Tm<sub>2</sub>Mo<sub>2</sub>O<sub>9</sub> in Cmc2<sub>1</sub>; ML-r²SCAN (remark: 4f levels left out); estimated energy band gap: 2.9 eV
RbY<sub>2</sub>InSe<sub>4</sub> in P2/m; ML-r2SCAN+rVV10; estimated energy band gap: 1.0 eV
BaCa<sub>3</sub>Rh in P6<sub>3</sub>/mmc; ML-r²SCAN; estimated energy band gap: 0.0 eV
BaMgSnBi in I4/mmm; ML-r2SCAN+rVV10; estimated energy band gap: 0.0 eV